# Predictions of a model fitted to DFT

Formula, Symmetry, System, Functional, Remark, Result
Ca2Ge3O8, C2/m, Al-on-Ge substitution, ML-r2SCAN with HSE06 band edges, further charges may be stable, transition level above valence band (0/-1) 1.50 eV
film of pyrochlore Bi2Ru2O7(111) on cubic antiperovskite Sr3BiN(110), -, -, ML-r2SCAN+rVV10 with HSE06 band edges, this method failed a lab check, electron barrier 0.79 eV